All results below come from a machine-learned surrogate that estimates what the named method would give; none is a calculation or measurement. Some random noise has been added.

Property: work of separation; system: corundum-structured Al₂O₃ (0001) coated with In (101), with 8.9 atoms of F per square nanometre at the boundary (remark: not checked against measurements); ML-estimated r²SCAN value: 1.5 J m-2.
The binding energy (neutral defects, energy released on pairing) obtained with ML-estimated HSE for a silicon vacancy neighboring a sulfur-for-germanium substitution (V_Si–S_Ge) in zincblende Si0.5Ge0.5 (#216, compositionally ordered alloy) is about 2.71 eV.
If you need the binding energy (positive = bound) for neutral pair from neutral constituents for C on Ge's site next to Cd on Ge's site in zinc-blende SiGe (F-43m, an ordered alloy), ML-estimated HSE gives 0.4 eV.
We consider Fe on B's site next to interstitial O in cubic BAs (F-43m), for which the ML-estimated HSE complex binding energy (neutral defects, energy cost of separating the pair) is about 0.6 eV.
The ML-estimated HSE value of the pairing energy for neutral pair from neutral constituents (energy cost of separating the pair) for Li on Ga's site next to Zn on Ga's site in CuAu-I ordered InGaAs2 (P-4m2, an ordered alloy) is 0.4 eV.
When the (Va_O + W_La) complex in rhombohedral AlLaO3 (#167) is treated with ML-estimated HSE, the binding energy Eb (neutral defects, isolated defects minus complex) is about 0.90 eV.
For the Au (001)/TiSi (110) junction incorporating 5.4e14 Mn atoms per square centimetre (remark: this method has passed no lab check, and failed one on pairs that react), the work of separation (relaxed, with the impurity staying on whichever surface gives the lower energy) expected from ML-estimated r2SCAN+rVV10 is about 3.0 J m-2.
For the Te–P complex (Te_Se–P_Se) in cubic SeZn, the binding energy Eb for neutral pair from neutral constituents (positive if bound) expected from ML-estimated HSE is 0.4 eV.
[ML-estimated HSE] The binding energy (positive if they attract) (between neutral defects) for Fe on Ce's site next to interstitial Au in ceria (CeO2) is 3.5 eV.
For a complex of substitutional Ba and substitutional Pt (Ba_{Si}–Pt_{Si}) in Si-I, we find the ML-estimated HSE Eb for neutral defects (positive = bound) to be 1.8 eV.
Method: ML-estimated r²SCAN; property: interface segregation energy (referenced to the dopant inside the semiconductor, negative if the best interface site attracts it); structure: the Sb_Si substitutional defect at the junction of PtZn (relaxed from COD 1522602) and SiGe (110) (remark: an idealized interface); value: -0.9 eV.
We consider the Nb (bcc)/Si (001) heterointerface hosting a single P atom replacing Si (remark: an idealized interface), for which the ML-estimated r²SCAN dopant segregation energy (best interface site relative to the semiconductor interior, negative if the interface is preferred) is about -0.66 eV.
With ML-estimated r²SCAN, the best-site segregation energy for an extra N atom between lattice sites at the interface between YGa₆ and Si (111) (remark: an idealized interface) is -2.73 eV.
